A fitted model's guesses for materials that may not exist.

## Ag2IrF6 in P4_2/mnm, No. 136
ML-r2SCAN shifted to the HSE06 gap results
direct contribution to the absorption coefficient at 589 nm: 0.7 per μm

## RbScGeS3 in P2_1/m, No. 11
ML-r2SCAN+rVV10 shifted to the HSE06 gap results
direct contribution to the absorption coefficient at 589 nm: 3.6 per μm

## SrZn2As2 in Pnma
ML-r2SCAN+rVV10 shifted to the HSE06 gap results
direct contribution to the absorption coefficient at 589 nm: 7.2 per μm

## Fr2AgF6 in I4/mmm, No. 139
ML-r2SCAN shifted to the HSE06 gap results
direct contribution to the absorption coefficient at 589 nm: 0.1 per μm

## KCdI3 in Pnma, No. 62
ML-r2SCAN shifted to the HSE06 gap + SOC results
direct contribution to the absorption coefficient at 589 nm: 0.0 per μm

## Th3CrN6 in Cmc2_1, No. 36
ML-r2SCAN shifted to the HSE06 gap results
direct contribution to the absorption coefficient at 589 nm: 0.0 per μm

## In7AlAs8 in I-4m2, No. 119
ML-r2SCAN+rVV10 shifted to the HSE06 gap results
direct contribution to the absorption coefficient at 589 nm: 9.3 per μm

## Rb3LuF6 in C2/m, No. 12
ML-r2SCAN shifted to the HSE06 gap results
direct contribution to the absorption coefficient at 589 nm: 0.0 per μm

## FeIr(PO4)2 in P21/m
ML-r2SCAN+U shifted to the HSE06 gap results
direct contribution to the absorption coefficient at 589 nm: 0.3 per μm

## RbUO3Cl in P2_1/m, No. 11
ML-r2SCAN shifted to the HSE06 gap + SOC results
direct contribution to the absorption coefficient at 589 nm: 0.0 per μm

## YAgO2 in R-3m, No. 166
ML-r2SCAN+rVV10 shifted to the HSE06 gap results
direct contribution to the absorption coefficient at 589 nm: 0.0 per μm

## RbTl2Ga3F12 in R-3m, No. 166
ML-r2SCAN shifted to the HSE06 gap results
direct contribution to the absorption coefficient at 589 nm: 0.0 per μm

## CsLiSnH6 in P312, No. 149
ML-r2SCAN+rVV10 shifted to the HSE06 gap results
direct contribution to the absorption coefficient at 589 nm: 0.0 per μm

## Y2TlO4Cl in Cmcm, No. 63
ML-r2SCAN shifted to the HSE06 gap results
direct contribution to the absorption coefficient at 589 nm: 0.0 per μm

## Bi4SnSe7 in Cm
ML-r2SCAN+rVV10 shifted to the HSE06 gap results
direct contribution to the absorption coefficient at 589 nm: 38.0 per μm

## TaAl3Sb2O12 in C2/c
ML-r2SCAN shifted to the HSE06 gap results
direct contribution to the absorption coefficient at 589 nm: 0.0 per μm

## C3H8AuO6I in P2_1/c, No. 14
ML-r2SCAN+rVV10 shifted to the HSE06 gap results
direct contribution to the absorption coefficient at 589 nm: 0.0 per μm

## Hf2CoRhSb2 in Pm, No. 6
ML-r2SCAN shifted to the HSE06 gap results
direct contribution to the absorption coefficient at 589 nm: 2.6 per μm

## C16H16Au2Cl4CuN10 in C2/m, No. 12
ML-r2SCAN+rVV10 shifted to the HSE06 gap results
direct contribution to the absorption coefficient at 589 nm: 0.0 per μm

## Sr2As2O7 in Fd-3m, No. 227
ML-r2SCAN shifted to the HSE06 gap results
direct contribution to the absorption coefficient at 589 nm: 2.0 per μm

## CaHoF5 in P-1, No. 2
ML-r2SCAN shifted to the HSE06 gap results
direct contribution to the absorption coefficient at 589 nm: 0.0 per μm

## SrLa2MnO6 in F-43m, No. 216
ML-r2SCAN+U shifted to the HSE06 gap results
direct contribution to the absorption coefficient at 589 nm: 0.0 per μm

## C15H13BrO3Se in P2_1, No. 4
ML-r2SCAN+rVV10 shifted to the HSE06 gap results
direct contribution to the absorption coefficient at 589 nm: 0.0 per μm

## AmKO2 in Pmm2
ML-r2SCAN shifted to the HSE06 gap results
direct contribution to the absorption coefficient at 589 nm: 0.0 per μm